Estimates from a network trained on simulations for real and hypothetical materials:

Er2RuAg in No. 123 by ML-DFT-r2SCAN => formation energy -0.5 eV per atom
Ba2DyNbO6 in No. 14, 300 K by ML-DFT-r2SCAN => isotopically pure lattice thermal conductivity 2.0 W/(m K)
Fr(NH3)2NH2(201) surface in No. 20 by ML-DFT-r2SCAN => surface energy 0.1 J/m²
1L phosphorene in contact with Td-WTe2 by ML-r²SCAN+rVV10 => unrelaxed work of separation 0.3 J/m²
zinc oxide (0001) covered by VCoSi by ML-r²SCAN with HSE06 band edges (remark: this method failed a lab check) => electron barrier -0.7 eV
ordered RbI0.5Br0.375Cl0.125 in No. 166 by ML-r²SCAN+rVV10 => estimated band gap 4.4 eV
Hg0.3125Zn0.6875Se/AlAs0.6875P0.3125 on GaAs(001) by ML-HSE06 + SOC (remark: this method failed a lab check) => electron barrier from the first layer into the second 0.6 eV
interface between manganese and alumina, with 2 interfacial O atoms per nm² by ML-DFT-r2SCAN (remark: a learned potential made the glass) => unrelaxed work of separation 2.1 J/m²
BaTi0.5Ge0.5O3/potassium tantalate interface grown on KTa0.25Nb0.75O3(001) by an ML model of a dielectric-dependent hybrid + SOC (remark: this method failed a lab check) => hole barrier from the first layer into the second 0.3 eV
PbHfO3/Ba0.5Ca0.5TiO3 on KTa0.5Sb0.5O3(001) by an ML model of a dielectric-dependent hybrid + SOC (remark: this method failed a lab check) => electron barrier from the first layer into the second -0.3 eV
CaMgHf3Ac2O3(0001) surface in No. 160 by ML-DFT-r2SCAN => surface energy 0.9 J/m²
Ca5Ge3O11 in No. 2, germanium-site aluminum, at the defect's most favorable μ limit by ML-r²SCAN with HSE06 band edges (remark: further charges may be stable) => formation energy with Fermi level in mid gap 0.4 eV